Crystal & Symmetry & Method & Remark & Highest-frequency Γ mode without LO–TO splitting [cm-1] \\
\hline
Sr2InO3Cl & P4/nmm & ML-r2SCAN & without LO-TO splitting & 641 \\
Cs2TaAg7S7 & R3 & ML-r2SCAN & without LO-TO splitting & 388 \\
Cr₈O₂₆Zr & P1̄ & ML-r2SCAN & without LO-TO splitting & 1119 \\
Li2CdGeS4 & Pmn21 & ML-r²SCANh & without LO-TO splitting & 430 \\